Properties predicted by machine learning for real and hypothetical materials (not first-principles results)

[ML-r2SCAN+rVV10 with HSE06 band edges] NiSi(001)/AlInN2(010) [wurtzite (10-10)] interface (remark: this method failed a lab check): Ec − EF at the interface = 0.43 eV
[ML-r2SCAN] KAgAu2Ti2O6 (No. 12): formation enthalpy = -1.98 eV atom⁻¹
[ML-r2SCAN] RaCr2O7 (P42/nmc): effective hole mass = 10.5 mₑ
[ML-r2SCAN] Ca8Cr12O25(O2) (Cmm2), (100) surface: surface energy per unit area = 1.34 J/m^2
[ML-r2SCAN+U] B2CuAlO6 (No. 14): predicted band gap = 0.99 eV
[ML-r2SCAN] S in Cu at 400 K: grain-boundary segregation free energy ΔG_seg = -1.04 eV
[ML-r2SCAN with HSE06 band edges] interface between La3Sn7 and Si(111) (remark: this method failed a lab check): Ec − EF at the interface = 0.43 eV
[ML-r2SCAN] intermetallic Ca6Pd5Pt (No. 65): plasma energy ħω_p = 3.72 eV
[ML-r2SCAN+rVV10] amorphous Te0.07Se0.93 (remark: a learned potential made the glass): formation energy per atom = 0.09 eV atom⁻¹
[ML-r2SCAN+rVV10] amorphous Ta0.5Ge0.36Ba0.14O2.11 (remark: a learned potential made the glass): material density = 6.17 g/cc
[ML-r2SCAN] amorphous Al0.59B0.22Si0.19O1.59 (remark: a learned potential made the glass): ε(0) = 6.29
[ML-HSE06+SOC] Mg0.125Zn0.875Te/Ga0.4375Al0.5625Sb, (001) orientation, at the in-plane lattice constant of In0.8125Ga0.1875As (remark: this method failed a lab check): barrier height for holes going from the first layer to the second layer = -0.67 eV